Surrogate-model predictions

- cubic Pd(111) on a rhombohedral KErS₂(0001) substrate: ML-estimated r²SCAN+rVV10 (remark: this method failed a lab check: work of separation) work of interfacial separation 0.52 J m⁻²
- Fm-3m Cu(110) on Pm-3m TiRe(111): ML-estimated r²SCAN+rVV10 work of interfacial separation 4.06 J m⁻²
- interface between Li(110) and CaWO₄(112): ML-estimated r²SCAN+rVV10 (remark: this method failed a lab check: a work of adhesion's change between two substrates) work of separation (WoS) 1.14 J m⁻²
- interface between TiN(001) and TaN-terminated Ta₂N(101̄1): ML-estimated r²SCAN+rVV10 (remark: this method has passed no lab check, and failed one on pairs that react) work of separation (WoS) 1.82 J m⁻²
- hexagonal Ta₂AlC(0001) on a cubic PdSb₂(111) substrate: ML-estimated r²SCAN+rVV10 work of interfacial separation 3.46 J m⁻²
- P63/mmc Pm(0001) on P6/mmm HfB2(10-11): ML-estimated r²SCAN+rVV10 work of interfacial separation 2.99 J m⁻²
- cubic ThN(100) on a cubic Pt(111) substrate: ML-estimated r²SCAN+rVV10 work of interfacial separation 4.13 J m⁻²
- cubic Co₂MnSn(111) on a rhombohedral Al₄C₃(0001) substrate: ML-estimated r²SCAN+rVV10 (remark: this method failed a lab check: work of separation) work of interfacial separation 2.39 J m⁻²
- Fm-3m ThSe(100) on R-3m MoB2(10-11): ML-estimated r²SCAN+rVV10 work of interfacial separation 3.06 J m⁻²
- cubic Ag(110) on a TiO₂(110) [P4₂/mnm] substrate: ML-estimated r²SCAN+rVV10 (remark: this method failed a lab check: work of separation) work of interfacial separation 0.81 J m⁻²
- orthorhombic HfSi₂(001) on a tetragonal W₂B(211) substrate: ML-estimated r²SCAN+rVV10 work of interfacial separation 4.24 J m⁻²
- Fm-3m Au(110) on P4/nmm BaHI(001): ML-estimated r²SCAN+rVV10 (remark: this method failed a lab check: work of separation) work of interfacial separation 0.52 J m⁻²
- Ir(001) on YSi(111) (CrB structure): ML-estimated r²SCAN+rVV10 (remark: this method has passed no lab check, and failed one on pairs that react) work of separation (WoS) 4.49 J m⁻²
- Pm-3m Ni3Si(100) on Pbcn W2C(111): ML-estimated r²SCAN+rVV10 work of interfacial separation 5.1 J m⁻²
- hexagonal Zr₅Si₃(101̄1) on a cubic CoSi₂(111) substrate: ML-estimated r²SCAN+rVV10 work of interfacial separation 3.29 J m⁻²
- cubic Mo₃Si(110) on a rhombohedral GaF₃(101̄4) substrate: ML-estimated r²SCAN+rVV10 (remark: this method failed a lab check: work of separation) work of interfacial separation 1.65 J m⁻²
- R-3m KYS2(0001) on Pnnm RuSb2(101): ML-estimated r²SCAN+rVV10 work of interfacial separation 0.33 J m⁻²
- cubic Nb₃Sn(100) on a hexagonal CoSn(101̄0) substrate: ML-estimated r²SCAN+rVV10 work of interfacial separation 3.61 J m⁻²
- cubic Al(111) on a monoclinic Pt₃Si(111̄) substrate: ML-estimated r²SCAN+rVV10 work of interfacial separation 3.68 J m⁻²
- tetragonal MgH₂(100) on an orthorhombic SnS(100) substrate: ML-estimated r²SCAN+rVV10 work of interfacial separation 0.24 J m⁻²
- Ti(0001) on La2SiO5(−101) (X1 oxyorthosilicate structure): ML-estimated r²SCAN+rVV10 (remark: this method failed a lab check: a work of adhesion's change between two substrates) work of separation (WoS) 1.74 J m⁻²
- V(110) on KCl(110) (rock salt structure): ML-estimated r²SCAN+rVV10 (remark: this method failed a lab check: a work of adhesion's change between two substrates) work of separation (WoS) 0.61 J m⁻²
- Pm-3m NdHg(100) on F-43m GaP(110): ML-estimated r²SCAN+rVV10 (remark: this method failed a lab check: work of separation) work of interfacial separation 2.2 J m⁻²
- interface between Ni(001) and Nb₂C(011̄2): ML-estimated r²SCAN+rVV10 (remark: this method has passed no lab check, and failed one on pairs that react) work of separation (WoS) 4.03 J m⁻²
- tetragonal MoB(001) on a cubic LiBr(110) substrate: ML-estimated r²SCAN+rVV10 (remark: this method failed a lab check: work of separation) work of interfacial separation 0.46 J m⁻²
- TiSi₂(010) [Fddd] on a hexagonal GaN(101̄0) substrate: ML-estimated r²SCAN+rVV10 (remark: this method failed a lab check: work of separation) work of interfacial separation 1.91 J m⁻²
- interface between Cu₃Au(111) and Sc₂Si₂O₇(110): ML-estimated r²SCAN+rVV10 (remark: this method failed a lab check: a work of adhesion's change between two substrates) work of separation (WoS) 0.79 J m⁻²
- Pm-3m YPt3(110) on I-4 Zr3Te(110): ML-estimated r²SCAN+rVV10 work of interfacial separation 5.86 J m⁻²
- tetragonal SeO₂(100) on a hexagonal MnTe(101̄2) substrate: ML-estimated r²SCAN+rVV10 work of interfacial separation 0.75 J m⁻²
- Pm-3m Ti3InN(100) on P63/mcm Zr5Si3(10-10): ML-estimated r²SCAN+rVV10 work of interfacial separation 3.47 J m⁻²
- orthorhombic NbB(010) on a tetragonal Nb₅Se₄(110) substrate: ML-estimated r²SCAN+rVV10 work of interfacial separation 2.83 J m⁻²
- cubic VRh₃(100) on a cubic Mg₃NF₃(100) substrate: ML-estimated r²SCAN+rVV10 (remark: this method failed a lab check: work of separation) work of interfacial separation 1.84 J m⁻²